Crystal	Space group	Functional	Surface energy σ [J m⁻²]
(001) Au₂Ni₃P₃ surface	Immm	ML-DFT (r2SCAN)	0.71
(131) Rb₂Na₂Pr₂NbVO₁₀ surface	C2/c	ML-DFT (r2SCAN)	0.63
(0001) Tl₃Cu₅Se₅ surface	R-3m	ML-r2SCAN+rVV10	0.25
(2-10) Mg₅Sn₅F₁₂ surface	P1	ML-DFT (r2SCAN)	0.37